Approximate values: calculated results with some random noise added.

The approximate DFT-HSE06 number for the (+/0) level's depth below the conduction band minimum of Cl substituting for O neighboring Ca substituting for Al (Cl_{O}–Ca_{Al}) in corundum (alumina) is about 7.31 eV.
In the approximate DFT-r2SCAN description of Sn replacing Ge or Si at the interface between Ge and the Si(110) substrate (1.59×10¹⁴ per cm²), the interfacial segregation energy (Si bulk reference) is -0.01 eV.
The ΔE vs. main interface site (Si site, atomic layer 1 of Si) for Sn in place of Ge or Si at the interface of Si0.5Ge0.5 on Si(001) (1.69×10¹⁴ per cm²) (remark: the alloy is an ordered stand-in), according to approximate DFT-HSE06, is 0.0 eV.
The approximate DFT-r2SCAN value of the (5+/3+) level relative to the valence band maximum for C substituting for Ga neighboring As substituting for N (C_{Ga}–As_{N}) in wurtzite gallium nitride (remark: As_N–C_Ga(+5) may not be converged; As_N–C_Ga can rearrange into a lower defect) is -0.19 eV.
Entry for a crystalline Zr3ScC4/a-Al2O3 gate stack, with 7 O/nm² at the interface (remark: a learned potential made the glass; doubtful): approximate r2SCAN with HSE06 band edges p-type Schottky barrier height = about 3.84 eV.
For GeBi2Te4/Bi2Te2Se bilayer, we find the approximate r2SCAN+rVV10 with HSE06 band edges conduction band step from the bottom layer to the top layer to be 0.44 eV.
In the approximate PBE0 description of a Na interstitial defect neighboring C substituting for O (Na_{i}–C_{O}) in low quartz (silica) (remark: C_O–Na_i(+1) is lower with its parts further apart), the (+/0) level relative to the valence band maximum is 3.94 eV.
With the approximate DFT-r2SCAN functional, the total energy with the impurity replacing Ge in the first atomic layer of Si0.5Ge0.5 minus that with it at the main interface site for a substitutional Be impurity (Ge or Si site) at the Si0.5Ge0.5-on-Si(110) interface (1.19×10¹⁴ per cm²) (remark: the alloy is an ordered stand-in) works out to 0.11 eV.
Modelling vacancy-assisted diffusion of substitutional Mo on Ti sites in Ti (titanium) (P6_3/mmc, hcp) with approximate DFT-r2SCAN, one finds that the Eb (solute–vacancy, positive = attractive) is about 0.11 eV.
If approximate DFT-HSE06 is used for F_{i} diffusion in LaAlO3 (lanthanum aluminate) (R-3c, rhombohedral, -1 charge state), the resulting Em (3D) is about 0.1 eV.
Modelling As on Ge's site next to P on Ge's site in diamond-cubic Ge (Fd-3m) with approximate DFT-HSE06, one finds that the E_bind for neutral defects (energy cost of separating the pair) is about 0.23 eV.
With the approximate DFT-r2SCAN functional, the Eb (solute–vacancy, positive = attractive) for vacancy-assisted diffusion of substitutional Ru on Cu sites in Cu (copper) (Fm-3m, fcc) works out to 0.01 eV.
The E_bind for neutral defects (energy cost of separating the pair) for an O interstitial defect neighboring As on a lattice site (O_{i}–As_{Ge}) in diamond-cubic germanium (Fd-3m), according to approximate DFT-HSE06, is about -0.04 eV.
In the case of N replacing Ge or Si at the interface between Ge and the Si(110) substrate (1.59×10¹⁴ per cm²) (remark: another sort of site lies lower), the interfacial segregation energy (Ge bulk reference) from approximate DFT-HSE06 is -0.56 eV.
